compound & symmetry & system & functional & result \\
\hline
orthorhombic SrCuZn$_{2}$ & Cmcm & - & ML-DFT (r2SCAN) & Young's modulus of elasticity 59 GPa \\
Sr2GdScO6 & P21/c & - & ML-DFT (r2SCAN) & hydrostatic bulk modulus 126 GPa \\
orthorhombic Ca$_{2}$TiS$_{4}$ & Cmmm & at 300 K & ML-DFT (r2SCAN) & phonon frequency at which cumulative κ$_{lat}$ reaches 90% of the total 207 cm-1 \\
SnVSbO6 & P42nm & - & ML-r²SCAN+U & Debye temperature θ$_{D}$ from the average phonon frequency 761 K \\